According to ML-r2SCAN, CaAgSn [P-6m2, hexagonal] has a bulk modulus B0 of 52 GPa.
At the ML-r2SCAN level, ordered Ta₁.₅Nb₀.₅V₃Ge [P3m1, trigonal] shows a bulk modulus B0 of 197 GPa.
According to ML-r2SCAN, HfTa₃TiB₃O₁₆ [P-4m2, tetragonal] has a bulk modulus B0 of 267 GPa.
According to ML-r2SCAN, Sc7VB16 [R-3m] has a bulk modulus B0 of 205 GPa.